Within ML-r2SCAN+rVV10 and r2SCAN, Bi2GeSe4 (space group R3m, #160) is found to have an E_b (hole polaron) of 11.2 meV. YZn3B19N20 (space group Pna21) was studied in ML-DFT-r2SCAN, where its E_b (hole polaron) equals 119 meV. WYCaS3 (space group P1, #1) was studied in ML-DFT-r2SCAN, where its E_b (hole polaron) equals 49 meV. Ba2Ca2P2O (space group P-1) was studied in ML-DFT-r2SCAN, where its E_b (hole polaron) equals 71 meV.